Q: What does ML-hybrid DFT (HSE06) give for Sc4GeSb2Te in P2/m?
A: The estimated band gap is 0.00 eV.

Task: estimate the ML-r2SCAN+rVV10 result for a Pb(001) coating on YPO4(100) (zircon structure) (remark: this method failed a lab check).
Answer: work of separation 0.41 J/m²

Task: estimate the ML-r2SCAN+U+rVV10 and HSE06 result for NaNiVF7 in Imma.
Answer: electronic permittivity 2.28

Task: estimate the ML-r2SCAN with HSE06's shift result for non-crystalline SiO2-Al2O3-GeO2 (molar ratio 90.1:4.7:5.2) (remark: a learned potential made the glass; this method failed a lab check).
Answer: estimated Tauc gap 6.50 eV

Q: What does ML-DFT (r2SCAN) give for Hg3Ga2Cr12S24 in I-4m2?
A: The shear modulus is 37.3 GPa.

Q: What does ML-r2SCAN with HSE06 band edges give for Se incorporated on the Cl sublattice (SeCl) in Suzuki-type Na6CdCl8 (remark: further charges may be stable)?
A: The transition level above valence band (0/-1) is 2.66 eV.

Q: What does ML-HSE06 with spin–orbit coupling give for the junction between In0.25Ga0.75As0.75Sb0.25 and GaSb0.75As0.25, coherently strained to (001)-oriented GaAs0.25Sb0.75 (remark: this method failed a lab check)?
A: The electron barrier from the first layer into the second is 0.43 eV.

Q: What does ML-r2SCAN+rVV10 give for a film of trigonal SnS2(0001) on tetragonal PbTiO3(100) (remark: this method failed a lab check)?
A: The work of separation is 0.39 J/m².

Q: What does ML-hybrid DFT (HSE06) give for non-crystalline Se61Sb39 (remark: a learned potential made the glass)?
A: The estimated gap without tail states is 1.73 eV.

Q: What does ML-hybrid DFT (HSE06) give for the (001) surface of barytocalcite barium calcium carbonate (from the bulk band edges)?
A: The ionization potential is 6.95 eV.

Q: What does ML-DFT (r2SCAN) give for a neutral Ni monovacancy (VNi) in CaNi2As2 in I4/mmm (Ni-rich)?
A: The formation energy is 0.33 eV.

Q: What does ML-r2SCAN+rVV10 give for non-crystalline Hf0.87Zr0.13O1.22N0.52 (remark: a learned potential made the glass)?
A: The formation energy is -3.09 eV/atom.

Q: What does ML-DFT (r2SCAN) give for La13Zn2 in P-1?
A: The plasma frequency is 1.80 eV.

Task: estimate the ML-r2SCAN+rVV10 result for K3Er3AgMg3CdAlSe5S7 in P1 (remark: 4f levels left out).
Answer: estimated band gap 2.42 eV

Task: estimate the ML-r2SCAN+rVV10 result for a film of hexagonal AlB2(10-11) on orthorhombic LaRhO3(100), lattice match 2 (remark: this method failed a lab check).
Answer: work of separation 3.21 J/m²

Q: What does ML-DFT (r2SCAN) give for Al at infinite dilution in tungsten (W)?
A: The heat of solution from its element is 0.02 eV.